Surrogate-model predictions

crystal  space group  system  functional  result
2H-MoS2  P6_3/mmc  Cu–Na complex (Cu_Mo–Na_Mo)  ML-DFT-HSE06  binding energy Eb (isolated defects minus complex) for Cu_Mo[0] + Na_Mo[−] → (Cu_Mo–Na_Mo)[−] 1.35 eV
zinc-blende AlAs  F-43m  N on As's site next to Zr on Al's site  ML-DFT-HSE06  binding energy Eb (isolated defects minus complex) for N_As[0] + Zr_Al[0] → (N_As–Zr_Al)[0] 0.61 eV
w-AlN  -  In–Ta complex (In_Al–Ta_Al)  ML-DFT-HSE06  binding energy Eb (isolated defects minus complex) for Fermi energy at the conduction band edge 0.33 eV
3C-SiC  F-43m  C on Si's site next to Se on Si's site  ML-DFT-HSE06  binding energy Eb (isolated defects minus complex) for Fermi energy at the conduction band edge 0.45 eV